crystal & symmetry & system & theory & remark & result \\
\hline
monoclinic CuKCsPO4 & P21/c & temp. 300 K & ML-r²SCAN+U & - & lattice thermal conductivity κ_pure of isotopically pure material 0.7 W/(m·K) \\
monoclinic barium zinc phosphide (BaZn3P2) & C2/m & (20-1) slab & ML-r2SCAN meta-GGA & - & electron work function 3.0 eV \\
tetragonal HgRb2SiSe4 & I-42m & - & ML-r²SCAN and r²SCAN+rVV10 & - & static dielectric constant 9 \\
BaY2MnS5 & R-3 & (11-20) surface, from the bulk band edges & ML-HSE06 hybrid DFT & - & ionization potential 5.8 eV \\
tetragonal lanthanum copper nitride (La3CuN3) & P4/mmm & (312) slab & ML-r2SCAN meta-GGA & - & electron work function 2.1 eV \\
tetragonal intermetallic ErMg3GaAg12 & P4/mmm & - & ML-r2SCAN meta-GGA & - & plasma frequency ω_p 5.9 eV \\
amorphous Ge20Sb12Se68 & - & - & ML-r²SCAN+D3 & a learned potential made the glass & formation energy -0.2 eV/atom \\
monoclinic potassium silver selenide (KAg3Se2) & C2/m & (131) slab, from the bulk band edges & ML-r²SCAN+rVV10 & - & ionization potential 4.6 eV \\
triclinic indium tantalum oxide (In2TaO5) & P-1 & (001) slab & ML-r2SCAN meta-GGA & - & ionization potential 5.7 eV \\
a-ZrO2–TeO2 (54 mol% ZrO2, 46 mol% TeO2) & - & - & ML-r²SCAN+rVV10 & a learned potential made the glass & modulus of elasticity 72 GPa \\
a-(SiO2)0.415(ZrO2)0.383(TiO2)0.166(Al2O3)0.036 & - & - & ML-r²SCAN with HSE06's shift & a learned potential made the glass; this method failed a lab check & predicted optical gap E_opt from Tauc extrapolation 4.6 eV \\
a-Zn19W18Te18Se45 (at.%) & - & - & ML-r²SCAN with HSE06's shift & a learned potential made the glass; this method failed a lab check & predicted optical gap E_opt from Tauc extrapolation 1.4 eV \\
orthorhombic ordered Mg0.5Zn0.5SnAsN & Pna21 & migration of the magnesium vacancy, ion charge: 2, path: the easiest & ML-HSE06 on a learned potential's paths & - & migration barrier E_m 2.1 eV \\
CdSe/HgZnTe (6.25% Hg) heterojunction, coherently strained to (001)-oriented GaSb & - & - & ML-HSE06+SOC & this method failed a lab check & conduction-band edge of Hg0.0625Zn0.9375Te above that of CdSe 1.2 eV \\
Co(10-10)/monolayer GeS contact & - & - & ML-r²SCAN+rVV10 & - & unrelaxed work of separation W_sep 2.9 J/m^2 \\
amorphous SiO2/HfO2 gate stack with 75% Be–25% Sn oxide dipole layer & - & - & ML-r2SCAN meta-GGA & a learned potential made the glass; this method failed a lab check; the HfO2 is largely crystalline & shift in threshold voltage 0.06 V \\
BaAuO2 & Imm2 & - & ML-HSE06 hybrid DFT & - & electronic dielectric constant 5.2 \\
monolayer HfSe2 on VTe2 & - & - & ML-r²SCAN+rVV10 & - & unrelaxed work of separation W_sep 0.3 J/m^2 \\
CsCeUIn3Se9 & C2 & - & ML-HSE06 with spin-orbit coupling where it matters, over all directions & - & electron band mass 10 mₑ \\
triclinic rhodium aluminum phosphide (RhAl3P2) & P1 & - & ML-r2SCAN meta-GGA & - & shear modulus 66 GPa \\
tetragonal Bi2ErO4Cl & P4/mmm & interstitial strontium (Sr(i)), Δμ at the growth limit of lowest defect ΔH_f & ML-r²SCAN with HSE06 band edges & further charges may be stable & energy of defect formation with the Fermi level at the gap centre 2.5 eV \\
monolayer PtTe2 on TaS2 & - & - & ML-r²SCAN+rVV10 & - & unrelaxed work of separation W_sep 0.4 J/m^2 \\
tetragonal In3AgSb2Te2 & P-4m2 & interstitial copper (Cu(i)) & an ML model of the study of a defect (r²SCAN+rVV10, against HSE06's band edges) & further charges may be stable & formation energy of the defect with the Fermi level at mid-gap, under growth conditions that favour it 0.9 eV \\
cubic BN(110)/tetragonal CdSnAs2(101) stack & - & - & ML-r²SCAN+rVV10 with HSE06 band edges & - & valence-band edge of BN above that of CdSnAs2 -2.6 eV \\
Ti0.8Si0.2O2 deposited on Ge & - & - & ML-r²SCAN with hybrid band edges & a learned potential made the glass; this method failed a lab check & ΔE_c (Ti0.8Si0.2O2 relative to Ge) 1.4 eV \\
Zr2Pd on Cd2SeTe(001) & - & - & ML-r2SCAN meta-GGA & - & γ_int -0.3 J/m^2 \\
triclinic C18H14GaF2PS & P-1 & - & ML-HSE06 hybrid DFT & - & predicted VBM–CBM gap 3.8 eV \\
orthorhombic rubidium sodium aluminum oxide (Rb2NaAlO3) & Cmme & - & ML-HSE06 hybrid DFT & - & predicted VBM–CBM gap 4.7 eV \\
triclinic Li3TlO2C4N4 & P-1 & - & ML-r2SCAN meta-GGA & - & static dielectric constant 8 \\
HgZnNiF6 & P-31c & Zn vacancy & ML-DD-RSH-CAM & further charges may be stable & E(+1/0) - E_VBM 2.0 eV \\
Ho0.9Zn0.1O1.45 deposited on GaAs & - & - & ML-r²SCAN with hybrid band edges & a learned potential made the glass; this method failed a lab check; 4f levels left out & ΔE_c (Ho0.9Zn0.1O1.45 relative to GaAs) 1.6 eV \\
solid solution of tantalum in ruthenium at a temperature of 700 K & - & - & ML-r2SCAN meta-GGA & - & grain boundary segregation free energy -0.3 eV \\